# ML estimates for materials that may not exist (not first-principles results)

With ML-r2SCAN, we obtain for Ca3Co2Ga4 [C2/m] a lowest principal unscreened plasma frequency of 1.46 eV.